# Surrogate-model predictions for materials that may not exist

Crystal	Theory	Remark	Work of separation per unit area [J/m²]
Fm-3m NaBr(100) on P63/mmc SrCuAs(10-10)	ML-r2SCAN+rVV10	this method failed a lab check	0.4